Neural-network predictions for materials that may not exist (not calculations)

ML-r2SCAN meta-GGA run on orthorhombic SrLaCuSe3 (Cmcm, orthorhombic) finished: effective mass of electrons = 0.72 m₀
ML-r2SCAN, without spin-orbit coupling, over all directions run on Sr5As2S2 (Cmcm) finished: effective mass of electrons = 0.33 m₀
ML-r2SCAN+rVV10 run on monoclinic CuVO(SeO3)2 (P21/c, monoclinic) finished: effective mass of electrons = 9.6 m₀
ML-r2SCAN+U run on CaCu3GeTc3O12 (R-3) finished: effective mass of electrons = 2.69 m₀